Estimated by a model fitted to DFT

We ran ML-predicted r2SCAN+rVV10 on a film of fcc Cu(111) on hexagonal SrAgP(10-14) (remark: this method failed a lab check: work of separation) and found that its work of separation is 1.64 J/m².